A fitted model's guesses for known or invented materials (not first-principles results).

Calculations on Si0.5Ge0.5/Si0.125Ge0.875 on GaSb(110) with ML-HSE06+SOC (remark: this method failed a lab check) yield a conduction band offset E_c(Si0.125Ge0.875) − E_c(Si0.5Ge0.5) of -0.02 eV.
With ML-HSE06+SOC, we obtain for In0.1875Ga0.8125As0.0625Sb0.9375/GaAs0.1875Sb0.8125 on In0.625Al0.375As(001) (remark: this method failed a lab check) a conduction band offset E_c(GaAs0.1875Sb0.8125) − E_c(In0.1875Ga0.8125As0.0625Sb0.9375) of -0.04 eV.
With ML-HSE06+SOC, we obtain for GaP/AlAs0.0625P0.9375 on GaAs(001) (remark: this method failed a lab check) a conduction band offset E_c(AlAs0.0625P0.9375) − E_c(GaP) of -0.33 eV.
With ML-HSE06+SOC, we obtain for a Si0.46875Ge0.53125/Si0.0625Ge0.84375Sn0.09375 heterostructure on a (001) Si0.1875Ge0.8125 substrate (remark: this method failed a lab check) a conduction band offset E_c(Si0.0625Ge0.84375Sn0.09375) − E_c(Si0.46875Ge0.53125) of 0.25 eV.